Calculated results with some random noise added

approximate HSE06 gives N on the O sublattice and Zn substituting for Ga side by side in crystalline InGaZnO4, with Ga and Zn ordered in rows a reaction energy gain for N_O(0) + Zn_Ga(-1) → N_O–Zn_Ga(-1) of -0.33 eV.
approximate HSE06 predicts that a nearest-neighbor pair of a V_Cd vacancy and Cl at a Te site in zinc-blende CdTe [F-43m] has a neutral-state association energy of 1.92 eV.
approximate HSE06 gives C on Si's site next to interstitial F in alpha-quartz SiO2 (remark: some electrons of C_Si–F_i(-3) may be the host's own; C_Si–F_i(-3) may not be converged; C_Si–F_i can rearrange into a lower defect; some electrons of C_Si(-2) may be the host's own; the host may rearrange around C_Si(-2); F_i can rearrange into a lower defect) a complex binding energy for total charge -3 of -0.81 eV.
approximate HSE06 gives substitutional Ag on the Si site paired with an extra H atom between lattice sites at nearest-neighbour distance in diamond cubic Si [Fd-3m] a binding energy (positive if they attract) (Fermi level at the valence band's top) of 0.84 eV.
approximate HSE06 gives Hf on La's site next to Y on La's site in hexagonal La2O3 [P-3m1] a fixed-charge binding energy for Hf_La(+1) + Y_La(0) → Hf_La–Y_La(+1) of 0.11 eV.
approximate HSE06 predicts that a vacancy on the O sublattice adjacent to Mg substituting for Al in rhombohedral LaAlO3 [R-3c] has a binding energy (positive if they attract) (Mg_Al(-1) + v_O(+2) → Mg_Al–v_O(+1)) of 0.02 eV.
approximate HSE06 predicts that a nearest-neighbor pair of Se at an As site and C replacing an As atom in zinc-blende GaAs has a charge-conserving binding energy for C_As(-1) + Se_As(+1) → C_As–Se_As(0) of 0.68 eV.
approximate HSE06 predicts that Hf replacing a Si atom paired with an extra, interstitial O atom in beta-Si3N4 [P63/m] has a neutral-state association energy of 0.97 eV.
approximate HSE06 gives a vacancy of O next to a vacancy of Zn in wurtzite ZnO a binding energy evaluated at mid-gap of 2.64 eV.
approximate HSE06 gives a complex of S at an O site and an extra, interstitial Li atom in monoclinic HfO2 (remark: a level of S_O–Li_i may be missing) a binding energy of the pair in charge state +3 of -0.41 eV.
approximate HSE06 gives the W-on-In substitution and Zn at a site normally held by In side by side in bixbyite In2O3 [Ia-3] a binding energy (positive if they attract) (W_In(+3) + Zn_In(-1) → W_In–Zn_In(+2)) of 1.77 eV.
approximate HSE06 gives the F_C-V_C complex in 4H-SiC a binding energy (positive if they attract) (F_C(+1) + v_C(0) → F_C–v_C(+1)) of 1.16 eV.